Estimated by a model fitted to DFT

## Pm-3m HoMg(100) on I4/mcm W2B(001)
surrogate r²SCAN+rVV10 results
work of separation: 3.89 J/m²

## Ag(100)/HfSe<sub>2</sub>(0001)
surrogate r²SCAN+rVV10 results
remark: this method failed a lab check: work of separation
work of separation: 0.78 J/m²

## MgAl<sub>2</sub>O<sub>4</sub>(100)/LiCl(100)
surrogate r²SCAN+rVV10 results
work of separation: 0.98 J/m²

## P63/mcm Mn5Ge3(10-10) on P-62m Pd2Ge(10-10)
surrogate r²SCAN+rVV10 results
work of separation: 2.64 J/m²

## LaSb(100)/TaNi<sub>2</sub>(112)
surrogate r²SCAN+rVV10 results
work of separation: 2.43 J/m²

## TiSi<sub>2</sub>(001) (Fddd)/RuAl<sub>2</sub>(101)
surrogate r²SCAN+rVV10 results
remark: this method failed a lab check: work of separation
work of separation: 3.6 J/m²

## NiSi(001)/Ni<sub>3</sub>Se<sub>2</sub>(01-12)
surrogate r²SCAN+rVV10 results
work of separation: 2.11 J/m²

## TaN(11-20) (P-62m)/Ca<sub>2</sub>AsI(10-14)
surrogate r²SCAN+rVV10 results
remark: this method failed a lab check: work of separation
work of separation: 0.99 J/m²

## ScPO<sub>4</sub>(100)/Sr<sub>2</sub>PdO<sub>3</sub>(101)
surrogate r²SCAN+rVV10 results
work of separation: 0.71 J/m²

## Imm2 Cu2SnTe3(010) on C2221 Y3TaO7(100)
surrogate r²SCAN+rVV10 results
remark: this method failed a lab check: work of separation
work of separation: 0.76 J/m²

## LaZn(110)/KCl(110)
surrogate r²SCAN+rVV10 results
remark: this method failed a lab check: work of separation
work of separation: 0.47 J/m²

## LuMg(100)/RuB<sub>2</sub>(001)
surrogate r²SCAN+rVV10 results
work of separation: 3.86 J/m²

## film of Cd(0001) on O-terminated PdCoO<sub>2</sub>(0001)
surrogate r²SCAN+rVV10 results
remark: this method has passed no lab check, and failed one on pairs that react
work of separation: 2.5 J/m²

## Ni<sub>3</sub>P(100)/TaMoN(001)
surrogate r²SCAN+rVV10 results
work of separation: 2.41 J/m²

## LuIr<sub>2</sub>(110)/TlI(001)
surrogate r²SCAN+rVV10 results
remark: this method failed a lab check: work of separation
work of separation: 1.41 J/m²

## Pt<sub>2</sub>Ge<sub>3</sub>(001)/Nb(110)
surrogate r²SCAN+rVV10 results
work of separation: 3.55 J/m²

## W(110) on ZrSi(111) (FeB structure)
surrogate r²SCAN+rVV10 results
remark: this method has passed no lab check, and failed one on pairs that react
work of separation: 4.31 J/m²

## TmIn<sub>3</sub>(110)/Mg<sub>2</sub>Sn(110)
surrogate r²SCAN+rVV10 results
remark: this method failed a lab check: work of separation
work of separation: 1.52 J/m²

## HfTe<sub>3</sub>(001)/Lu(10-10)
surrogate r²SCAN+rVV10 results
work of separation: 2.2 J/m²

## film of Ta(110) on YB-terminated YB<sub>2</sub>(11−21)
surrogate r²SCAN+rVV10 results
remark: this method has passed no lab check, and failed one on pairs that react
work of separation: 4.01 J/m²

## Fm-3m Pt(110) on Im-3m Fe(110)
surrogate r²SCAN+rVV10 results
work of separation: 5.03 J/m²

## Pt(001) on Ga2O3(0001) (corundum structure)
surrogate r²SCAN+rVV10 results
remark: this method failed a lab check: a work of adhesion's change between two substrates
work of separation: 1.34 J/m²

## CuPd(110) on MoSi2(001) (molybdenum disilicide structure)
surrogate r²SCAN+rVV10 results
remark: this method has passed no lab check, and failed one on pairs that react
work of separation: 4.01 J/m²

## LiTl(110)/Ta<sub>3</sub>Al<sub>2</sub>C(110)
surrogate r²SCAN+rVV10 results
work of separation: 2.15 J/m²